According to ML-r²SCAN+rVV10, amorphous Hf52Mo48 oxide (remark: a learned potential made the glass) has a formation energy of -2.97 eV/atom.
According to ML-r²SCAN+rVV10, Bi3Se4 (2L) (remark: this method failed a lab check) has a work of separation of 0.315 J/m².
At the ML-r²SCAN+U level, trigonal LuCo2La3O9 (#164) shows a hole mass of 5.9 m_e.
At the ML-r2SCAN meta-GGA level, Ag and Ca on each other's sites in rhombohedral CaAg2Ge5Te4Au5 (#166) (charge: 0) shows an energy to exchange two nearby atoms of 0.46 eV.
According to an ML model of a dielectric-dependent hybrid with spin–orbit coupling, the β-Ga1.75In0.25O3/β-Al1.25In0.5Ga0.25O3 heterojunction grown on β-Al1.5In0.5O3(010) (remark: this method failed a lab check) has a hole barrier from the first layer into the second of 0.12 eV.
According to ML-BEEF-vdW, on RPBE's structures, the (001) surface plane of monoclinic AlFe2LaCa2O8 (#6) has an adsorption energy of Cl by BEEF-vdW of -0.92 eV.
According to ML-r²SCAN with HSE06 band edges, RhSb on H-terminated diamond(111) (remark: this method failed a lab check) has an electron barrier of 4.88 eV.
According to ML-r²SCAN with hybrid band edges, an amorphous Si0.6Ba0.4O1.6/4H-SiC gate stack (remark: a learned potential made the glass; this method failed a lab check) has an electron barrier of 1.75 eV.
At the ML-r²SCAN and r²SCAN+rVV10 level, Hf3In12Te14S4 (P1) shows an electronic permittivity of 9.2.
At the ML-r2SCAN meta-GGA level, Ca2Bi2Te5 (P-3m1) shows a shear modulus of 15.8 GPa.
At the ML-r²SCAN+rVV10 level, chromium (110) on rock salt-type potassium chloride (001) (remark: this method failed a lab check) shows a work of separation of 0.42 J/m².
According to ML-r²SCAN+rVV10, the (011) surface plane of triclinic ScNH3Br3 (#2) (from the bulk band edges) has an ionization energy of 7.08 eV.
At the ML-r²SCAN+rVV10 with HSE06 band edges level, chalcopyrite silver aluminum telluride (101) on top of cubic gallium arsenide (100) shows a valence offset (film less substrate) of -0.39 eV.
According to ML-r2SCAN meta-GGA, orthorhombic InAl2Hf6C3 (#63) has a plasma frequency of 3.40 eV.
At the ML-r2SCAN meta-GGA level, P-doped Co at 550 K shows a free energy of segregation to grain boundaries of -0.88 eV.
At the ML-HSE06 hybrid DFT level, the (130) surface of LaBiIn2O6 (Imm2) (from the bulk band edges) shows an ionization energy of 5.96 eV.